# Values estimated by a neural network (not first-principles results)

| compound | symmetry | theory | ρ·λ [×10⁻¹⁶ Ω m²] |
|---|---|---|---|
| MgHf8Si5SeS8 | P3m1, trigonal | ML-DFT (r2SCAN) | 41 |
| Al3Au2InCa2 | Cm, monoclinic | ML-DFT (r2SCAN) | 19 |